# Learned estimates of DFT results for possibly hypothetical materials (not simulated directly)

amorphous Ge0.36Sn0.32Te0.27Sb0.05
functional: ML-r2SCAN+rVV10
remark: a learned potential made the glass
formation energy E_f: 0.06 eV per atom

amorphous Co0.51P0.4Si0.09
functional: ML-r2SCAN
remark: a learned potential made the glass
formation energy E_f: -0.29 eV per atom

amorphous Se0.55Ge0.28As0.17
functional: ML-r2SCAN+rVV10
remark: a learned potential made the glass
formation energy E_f: -0.13 eV per atom

amorphous Zr43Al40La17 oxide
functional: ML-r2SCAN+rVV10
remark: a learned potential made the glass
formation energy E_f: -3.54 eV per atom

amorphous Sc87Bi13 oxide
functional: ML-r2SCAN+rVV10
remark: a learned potential made the glass
formation energy E_f: -3.44 eV per atom

amorphous Se0.55Sb0.38Ge0.07
functional: ML-r2SCAN+rVV10
remark: a learned potential made the glass
formation energy E_f: -0.15 eV per atom

amorphous Hf0.47Ti0.32Ge0.21O2
functional: ML-r2SCAN+rVV10
remark: a learned potential made the glass
formation energy E_f: -3.17 eV per atom

amorphous aluminum oxynitride (N/(N+O) = 0.18)
functional: ML-r2SCAN+rVV10
remark: a learned potential made the glass
formation energy E_f: -2.84 eV per atom